compound, functional, interface energy [J m-2]
PdGa/N-terminated diamond(110) contact, ML-r2SCAN, 5.07
"Ti3Ga/Si(110) contact, with interfacial Er", ML-r2SCAN, -0.29